Formula & Space group & Method & Result \\
\hline
junction between Ge₁₋ₓSnₓ (x = 0.03125) and InₓGa₁₋ₓAs (x = 0.125), pseudomorphic on Si₀.₅Ge₀.₅(001) & - & ML-HSE06 + SOC & estimated energy gap of In₀.₁₂₅Ga₀.₈₇₅As 1.0 eV \\
monoclinic C₅H₆CdAt₃N₃O₂ & C2/c & ML-r²SCAN + SOC & spin-splitting coefficient α for conduction electrons 0.000 eV Å \\
monoclinic Mg₄Ag₂Y₅ & P2/m & ML-DFT-r2SCAN & electrical resistivity times electron mean free path (ρ·λ) for transport along the best axis 17 ×10⁻¹⁶ Ω m² \\
monoclinic Y₂Zr₂Al₆InSi & C2/m & ML-DFT-r2SCAN & vt 3.8 km s⁻¹ \\
monoclinic Sm₅Nb₂O₁₂ & C2/m & ML-r²SCAN shifted to the HSE06 gap & refractive-index anisotropy at 589 nm 0.5 \\
Ga2Ni28Pt3Rh7 & I4/mmm & ML-DFT-r2SCAN & quasi-static Q_LSPR (−ε1/ε2) at 633 nm 0.5 \\
orthorhombic K₂O₂ (potassium peroxide) & Immm & ML-r²SCAN+rVV10 & me* along c 0.9 m₀ \\
cubic ordered Ga₀.₇₅In₀.₂₅P & P4̄3m & ML-r²SCAN + SOC & Eg (r2SCAN+SOC) 1.7 eV \\
orthorhombic Mn₄Cr₁₂Si₇ & Pnma & ML-DFT-r2SCAN & CIE L* 78 \\
monoclinic TiV₃O₉ & Cc & ML-r²SCAN+U shifted to the HSE06 gap & ideal PCE at 0.5 μm absorber thickness (direct transitions only) 24 % \\
orthorhombic Ag₃Zn₅ & Cmmm & ML-DFT-r2SCAN & absorptive part of the interband relative permittivity at 0.75 eV 17 \\
Ca3Mg7Zn4 & C2/m & ML-DFT-r2SCAN & mass density 2.8 g/cc \\